Surrogate-model predictions

AlN, Al vacancy adjacent to a Fe-on-Al substitution by ML-HSE06 (remark: shallow levels aren't counted) -> transition level above valence band (-3/-4) 5.04 eV
low quartz (O2Si), Li at an interstitial site adjacent to a C-on-Si substitution by surrogate HSE06 (remark: shallow levels aren't counted) -> transition level above valence band (-1/-2) 7.55 eV
C (Fd-3m), In on C's site next to Zr on C's site by ML-HSE06 (remark: shallow levels aren't counted) -> transition level above valence band (+2/+1) 0.58 eV
Si, substitutional W atom adjacent to a substitutional N atom by estimated HSE06 (remark: shallow levels aren't counted) -> transition level above valence band (+1/0) 1.11 eV
m-HfO2, vanadium at an interstitial site adjacent to a Ta-on-Hf substitution by ML-estimated HSE06 (remark: shallow levels aren't counted) -> transition level above valence band (+2/+1) 3.65 eV
2H-Se2W, W vacancy adjacent to a Br-on-Se substitution by ML-estimated HSE06 (remark: shallow levels aren't counted) -> transition level above valence band (-1/-2) 1.05 eV
β-Ga2O3 (C2/m), Mo on Ga's site next to interstitial K by ML-predicted HSE06 (remark: shallow levels aren't counted) -> transition level above valence band (+4/+3) 1.03 eV
rhombohedral LaAlO3 (R-3c), C on O's site next to a vacancy of Al by ML-predicted HSE06 (remark: shallow levels aren't counted) -> transition level above valence band (-4/-5) 4.19 eV
GaN, Co at an interstitial site adjacent to a Li-on-Ga substitution by surrogate HSE06 (remark: shallow levels aren't counted) -> transition level above valence band (0/-1) 2.57 eV
SeZn, Zr-on-Zn substitution adjacent to a Hf-on-Zn substitution by estimated HSE06 (remark: shallow levels aren't counted) -> transition level above valence band (+2/+1) 1.87 eV
β-N4Si3 (P63/m), Ca-on-Si substitution adjacent to an Al-on-Si substitution by surrogate HSE06 (remark: shallow levels aren't counted) -> transition level above valence band (-2/-3) 2.79 eV
bixbyite O3Sc2, Cl-on-O substitution adjacent to a Cd-on-Sc substitution by surrogate HSE06 (remark: shallow levels aren't counted) -> transition level above valence band (-1/-2) 5.53 eV
α-CaF2, H at an interstitial site adjacent to a Hf-on-Ca substitution by ML-predicted HSE06 (remark: shallow levels aren't counted) -> transition level above valence band (0/-1) 8.71 eV
theta-Al2O3, Sn-on-Al substitution adjacent to a Nb-on-Al substitution by surrogate HSE06 (remark: shallow levels aren't counted) -> transition level above valence band (0/-1) 5.01 eV
GaP, Li at an interstitial site adjacent to a F-on-P substitution by ML-HSE06 (remark: shallow levels aren't counted) -> transition level above valence band (+3/+2) 0.51 eV
m-O2Zr, F at an interstitial site adjacent to a Cd-on-Zr substitution by surrogate HSE06 (remark: shallow levels aren't counted) -> transition level above valence band (-1/-3) 1.94 eV